Output of a DFT surrogate for known or invented materials (not simulated directly).

Calculations on the a-SiO2/a-HfO2 interface with Ba–La oxide interlayer (cation ratio 50:50, total cation dose 3.6×10¹⁴ cm⁻²) with ML-r2SCAN (remark: a learned potential made the glass; this method failed a lab check; the HfO2 is largely crystalline) yield a ΔVT of -1.063 V. Calculations on amorphous SiO2/HfO2 with an oxide layer of 75% Ce and 25% Th with ML-r2SCAN (remark: a learned potential made the glass; this method failed a lab check; the HfO2 is largely crystalline) yield a ΔVT of -0.470 V.